Machine-learning estimates, not calculations

We ran estimated r2SCAN+rVV10 on cubic Rb2Te(110) deposited on rhombohedral RbTbSe2(10-14) and found that its ideal work of separation is 0.32 J/m^2.
When Pm-3m LaPb3(110) on I4/mcm Nb5Si3(110) is calculated with estimated r2SCAN+rVV10, the ideal work of separation is 2.49 J/m^2.
When orthorhombic Ag2GeO3(001) deposited on tetragonal AgYTe2(001) is calculated with estimated r2SCAN+rVV10, the ideal work of separation is 1.62 J/m^2.
When monoclinic Pd7Se2(001) deposited on monoclinic ZrTe3(001) is calculated with estimated r2SCAN+rVV10, the ideal work of separation is 1.28 J/m^2.
We ran estimated r2SCAN+rVV10 on tetragonal AgAuF4(110) deposited on cubic KBr(110) and found that its ideal work of separation is 0.79 J/m^2.
We ran estimated r2SCAN+rVV10 on rhombohedral RbHoS2(0001) deposited on tetragonal CaMoO4(001) and found that its ideal work of separation is 0.24 J/m^2.
We ran estimated r2SCAN+rVV10 on Cmcm Gd3NbO7(100) on F-43m AlSb(110) and found that its ideal work of separation is 1.59 J/m^2.
When orthorhombic InI(111) deposited on tetragonal CdSiAs2(110) is calculated with estimated r2SCAN+rVV10, the ideal work of separation is 0.51 J/m^2.
When Ti(0001) on ZrO2(001) (baddeleyite structure) is calculated with estimated r2SCAN+rVV10 (remark: this method failed a lab check: a work of adhesion's change between two substrates), the ideal work of separation is 3.09 J/m^2.
We ran estimated r2SCAN+rVV10 on rhombohedral Sr2NI(10-14) deposited on β-Li3Sb(111) and found that its ideal work of separation is 0.81 J/m^2.
We ran estimated r2SCAN+rVV10 on β-Co(111) deposited on cubic RuAl(100) and found that its ideal work of separation is 4.58 J/m^2.
We ran estimated r2SCAN+rVV10 on Pm-3n V3Sb(100) on Pm-3m NiAl(111) and found that its ideal work of separation is 3.89 J/m^2.
When cubic LuMg(100) deposited on orthorhombic RuAs2(010) is calculated with estimated r2SCAN+rVV10 (remark: this method failed a lab check: work of separation), the ideal work of separation is 3 J/m^2.
When CrB-type TaB(010) deposited on cubic RuGe(100) is calculated with estimated r2SCAN+rVV10 (remark: this method failed a lab check: work of separation), the ideal work of separation is 4.57 J/m^2.
We ran estimated r2SCAN+rVV10 on hexagonal Zr(10-11) deposited on cubic ScN(100) (remark: this method failed a lab check: work of separation) and found that its ideal work of separation is 2.54 J/m^2.
We ran estimated r2SCAN+rVV10 on cubic ScPtSb(110) deposited on cubic ScAuSn(110) and found that its ideal work of separation is 3.25 J/m^2.